{"compound": "ordered ZnTe₀.₅Se₀.₅", "space_group": "R3m, rhombohedral", "system": "fluorine incorporated on the tellurium sublattice", "method": "an ML model of the study of a defect (r²SCAN+rVV10, against HSE06's band edges, with one trapped carrier's self-interaction removed)", "remark": "further charges may be stable", "ΔH_f of the defect at E_F = E_VBM + E_g/2 in its most favorable growth limit [eV]": 1.2}
{"compound": "amorphous Ti86Ba14 oxide", "method": "ML-r2SCAN", "remark": "a learned potential made the glass", "static dielectric constant ε_0": 27}
{"compound": "Y₁₀Te₁₉(001)", "space_group": "P4̄2₁m, tetragonal", "method": "ML-RPBE", "DFT (RPBE) adsorption energy for O* [eV]": 0.2}
{"compound": "Nb₂Co₄TeSe₃", "space_group": "Pnma, orthorhombic", "method": "ML-HSE06", "estimated E_g [eV]": 0.0}
{"compound": "NbC₆", "space_group": "P6/mmm, hexagonal", "method": "ML-r2SCAN", "B_0 [GPa]": 277}
{"compound": "W₄Cr", "space_group": "R3̄m, rhombohedral", "method": "ML-r2SCAN", "estimated E_g [eV]": 0.0}
{"compound": "Fe (110)/ZrS₃ monolayer contact", "method": "ML-r²SCAN+rVV10", "work per unit area to rigidly separate the interface [J/m2]": 3.6}
{"compound": "PuRuWO6", "space_group": "Pna21", "method": "ML-r2SCAN", "estimated E_g [eV]": 0.1}
{"compound": "NbTl₃Zn₄CdTe₉", "space_group": "P1̄, triclinic", "method": "ML-r²SCAN and r²SCAN+rVV10", "static dielectric constant κ": 21}
{"compound": "β-AlIn₀.₂₅Ga₀.₇₅O₃/β-Al₁.₂₅In₀.₂₅Ga₀.₅O₃ heterojunction on β-Ga₂O₃(010)", "method": "an ML model of a dielectric-dependent hybrid + SOC", "remark": "this method failed a lab check", "valence band offset E_v(β-AlIn₀.₂₅Ga₀.₇₅O₃) − E_v(β-Al₁.₂₅In₀.₂₅Ga₀.₅O₃) [eV]": 0.1}
{"compound": "MgSi₄PtP", "space_group": "P4/mmm, tetragonal", "method": "ML-r2SCAN", "B_0 [GPa]": 109}
{"compound": "TiRhZn(011̄1)", "space_group": "P3̄m1, trigonal", "method": "ML-r2SCAN", "work function [eV]": 3.9}